Within ML-r²SCAN+rVV10, amorphous Zr96Ti4 oxide (remark: a learned potential made the glass) is found to have a modulus of elasticity of 140 GPa. Within ML-r2SCAN, F1 La1 Mo2 O7 in P2/c is found to have a mh of 4.1 m_e. Within ML-r2SCAN, CaSnO3 in Pm-3m is found to have a bulk elastic modulus of 170 GPa. amorphous Fe51Co18Ge11B20 was studied in ML-r2SCAN (remark: a learned potential made the glass), where its density equals 7.62 g/cm³. Within ML-r2SCAN, Al9 Au1 Ba1 Mo1 Pd5 in P4/nmm is found to have a plasma frequency of 4.41 eV. Within ML-r²SCAN+rVV10, Li1 O6 Ti2 Y1 in Pmc2₁ (at T = 300 K) is found to have a lattice contribution to thermal conductivity in the isotopically pure limit of 4.5 W/(m·K). The (0001) surface of Zr6ReBi2 in P-62m was studied in ML-r2SCAN, where its vacuum work function equals 3.24 eV. Ni2 Sn1 V1(111) surface in I4/mmm was studied in ML-r2SCAN, where its vacuum work function equals 4.36 eV. Ca4 Mg5 Ni1 Sn1 in P1 was studied in ML-r2SCAN, where its electron-phonon resistivity at 300 K equals 38.9 micro-ohm cm. Within ML-r²SCAN+rVV10, amorphous Bi81W19 oxide (remark: a learned potential made the glass) is found to have a modulus of elasticity of 41.9 GPa. Within ML-r2SCAN, K1 Lu1 O8 Sr1 Ta2(100) surface in P2₁ is found to have an ionization potential (IP) of 4.47 eV. Ba1 Cu1 F6 Pd1 in C2 was studied in ML-r2SCAN, where its r2SCAN electronic dielectric constant equals 2.63.